Predictions of a model fitted to DFT for known or invented materials:

[ML-r2SCAN+rVV10] RaLu2Se4 [Pnma, No. 62]: shear modulus μ = 32 GPa
[ML-r2SCAN meta-GGA] MgCa5BeAl10SiO24 [Cm, No. 8]: shear modulus μ = 62 GPa
[ML-r2SCAN meta-GGA] Ba2MgPt4Al3 [P-4m2, No. 115]: shear modulus μ = 20 GPa
[ML-r2SCAN meta-GGA] CuZn3InS5 [P1, No. 1]: shear modulus μ = 32 GPa
[ML-r2SCAN+rVV10] PbZnMnSe3 [Cmcm]: shear modulus μ = 19 GPa
[ML-r2SCAN+rVV10] Cd3BeSe4 [I-42m]: shear modulus μ = 21 GPa
[ML-r2SCAN meta-GGA] ZnGaON [P3m1]: shear modulus μ = 76 GPa
[ML-r2SCAN meta-GGA] BaCuGaF6 [C2, No. 5]: shear modulus μ = 13 GPa